Surrogate-model predictions

compound & space group & case & theory & result \\
\hline
germanium & - & Cu interstitial next to the In-on-Ge substitution & ML-estimated HSE06 & neutral binding energy 1.12 eV \\
monoclinic HfO2 & P21/c & interstitial N atom directly beside Cu occupying one Hf site & estimated HSE06 & energy lowering upon pairing, Cu_Hf(-2) + N_i(0) → Cu_Hf–N_i(-2) 1.66 eV \\
rutile GeO2 & - & substitutional Al on the Ge site next to Be occupying one Ge site & surrogate HSE06 & binding energy (positive if they attract) (Al_Ge(-1) + Be_Ge(-1) → Al_Ge–Be_Ge(-2)) -0.14 eV \\
sapphire (Al2O3) & - & C_Al-Lu_Al pair & ML-HSE06 & binding energy (positive if they attract) (C_Al(-3) + Lu_Al(0) + e⁻ → C_Al–Lu_Al(-4)) 2.23 eV \\
silicon & - & F atom occupying a Si site paired with Ge substituting for Si & ML-HSE06 & stabilization energy of the pair in F_Si(0) + Ge_Si(0) → F_Si–Ge_Si(0) 0.49 eV \\
rock-salt MgO & - & Cl_O substitution paired with substitutional Se on the O sublattice & ML-predicted HSE06 & defect-pair binding energy for Cl_O(+1) + Se_O(+1) → Cl_O–Se_O(+2) -0.09 eV \\
4H-SiC & - & complex of Cr on the C site and Ti on the C site & ML-HSE06 & pair binding energy at total charge -1 0.46 eV \\
zinc-blende InP & - & nearest-neighbour pair of one P atom in place of a host In atom and Mo at a site normally held by In & estimated HSE06 & association energy for Mo_In(+1) + P_In(+2) → Mo_In–P_In(+3) -0.26 eV \\